# Estimates from a network trained on simulations for real and hypothetical materials

formula  method  valence-band offset (film minus the substrate) [eV]
orthorhombic RbO (011)/sulvanite-type Cu₃VSe₄ (110) heterointerface  ML-r²SCAN+rVV10 with HSE06 band edges  0.2